# Approximate values from a learned model for materials that may not exist (not simulated directly)

With ML-r²SCAN, we obtain for triclinic C11H12O6 in P-1, #2 (evaluated at temperature T = 300 K) an isotopically pure lattice thermal conductivity of 1.4 W m-1 K-1.
With ML-r²SCAN+U, we obtain for rhombohedral Sr6Ni5O15 in R32, #155 (evaluated at temperature T = 300 K) an isotopically pure lattice thermal conductivity of 2.0 W m-1 K-1.
Calculations on orthorhombic Ca2MgO3 in Cmc21, #36 (temperature: 300) with ML-r²SCAN yield an average LTC at 300 K excluding isotope scattering, from r2SCAN Boltzmann transport calculations of 15 W m-1 K-1.
Calculations on tetragonal NaLuF4 in P4/nbm, #125 (evaluated at temperature T = 300 K) with ML-r²SCAN yield an isotopically pure lattice thermal conductivity of 3.0 W m-1 K-1.
Calculations on tetragonal Ba3Zr2S7 in I422, #97 (temperature: 300) with ML-r²SCAN+rVV10 yield an average LTC at 300 K excluding isotope scattering, from r2SCAN Boltzmann transport calculations of 1.1 W m-1 K-1.
With ML-r²SCAN+U, we obtain for orthorhombic Fe2RhBO6 in Pnma, #62 (evaluated at temperature T = 300 K) an isotopically pure lattice thermal conductivity of 13 W m-1 K-1.
Calculations on SnAsSeN in Pmc21 with ML-r²SCAN+rVV10 yield an average LTC at 300 K excluding isotope scattering, from r2SCAN Boltzmann transport calculations of 2.6 W m-1 K-1.
With ML-r²SCAN, we obtain for orthorhombic LiZnGaS3 in C2221, #20 (temperature: 300) an average LTC at 300 K excluding isotope scattering, from r2SCAN Boltzmann transport calculations of 13 W m-1 K-1.
Calculations on BaAu3GaS4 in Pnna (at 300 K) with ML-r²SCAN yield an isotopically pure lattice thermal conductivity of 0.9 W m-1 K-1.
Calculations on tetragonal NdCuOTe in P4/nmm, #129 (evaluated at temperature T = 300 K) with ML-r²SCAN yield an isotopically pure lattice thermal conductivity of 2.1 W m-1 K-1.
Calculations on monoclinic Nd4N2Se3 in C2/c, #15 (evaluated at temperature T = 300 K) with ML-r²SCAN yield an isotopically pure lattice thermal conductivity of 2.0 W m-1 K-1.
With ML-r²SCAN+U, we obtain for hexagonal GaAlCr2O6 in P63/mmc, #194 (evaluated at temperature T = 300 K) an isotopically pure lattice thermal conductivity of 29 W m-1 K-1.
With ML-r²SCAN+rVV10, we obtain for hexagonal Mn4Te3Se in P-6m2, #187 an average LTC at 300 K excluding isotope scattering, from r2SCAN Boltzmann transport calculations of 1.6 W m-1 K-1.
With ML-r²SCAN+rVV10, we obtain for tetragonal Be4PoTe3 in I-42m, #121 (evaluated at temperature T = 300 K) an isotopically pure lattice thermal conductivity of 51 W m-1 K-1.
Calculations on Zn6CdHgSe8 in P-1 (temperature: 300) with ML-r²SCAN yield an average LTC at 300 K excluding isotope scattering, from r2SCAN Boltzmann transport calculations of 2.5 W m-1 K-1.
With ML-r²SCAN, we obtain for trigonal SrZn7O8 in P3m1, #156 (temperature: 300) an average LTC at 300 K excluding isotope scattering, from r2SCAN Boltzmann transport calculations of 8 W m-1 K-1.